Machine-learning estimates, not calculations

With estimated r²SCAN+rVV10, we obtain for ZrB12 (110) on LuIr2 (110) a work of separation of 4.89 J/m².

With estimated r²SCAN+rVV10, we obtain for Fm-3m YH2(110) on Fd-3m YIr2(110) a work of separation of 3.09 J/m².

Calculations on P-3m1 PtSe2(0001) on I4/mcm CuAl2(110) with estimated r²SCAN+rVV10 yield a work of separation of 0.76 J/m².

Calculations on NbGe2 (10-10) on Pt (111) with estimated r²SCAN+rVV10 yield a work of separation of 3.96 J/m².

Calculations on Y2BiO2 (101) on VN (100) with estimated r²SCAN+rVV10 yield a work of separation of 0.99 J/m².

With estimated r²SCAN+rVV10, we obtain for TbTe (100) on InGaAs2 (100) [zincblende (110)] (remark: this method failed a lab check: work of separation) a work of separation of 0.92 J/m².

With estimated r²SCAN+rVV10, we obtain for CdCl2 (0001) on KDyS2 (0001) a work of separation of 0.23 J/m².

With estimated r²SCAN+rVV10, we obtain for Pd3Te2 (021) on Ca2SnO4 (010) (remark: this method failed a lab check: work of separation) a work of separation of 0.98 J/m².

With estimated r²SCAN+rVV10, we obtain for P21/c MoO2(10-1) on Pm-3m Ni3Si(111) a work of separation of 1.73 J/m².

Calculations on Ta2Ni (211) on ScPtSb (110) with estimated r²SCAN+rVV10 (remark: this method failed a lab check: work of separation) yield a work of separation of 3.07 J/m².

With estimated r²SCAN+rVV10, we obtain for P63/mmc Ti3SiC2(0001) on P4/mmm FePt(001) a work of separation of 5.83 J/m².

With estimated r²SCAN+rVV10, we obtain for Cu2GeSe3 (010) on NbRuSb (110) a work of separation of 1.79 J/m².